Estimated by a model fitted to DFT

## Fe3Si(110) [Fm-3m] grown on KMgF3(110) [Pm-3m]
ML-estimated r2SCAN+rVV10 results
remark: this method failed a lab check: work of separation
work of separation: 0.8 J/m²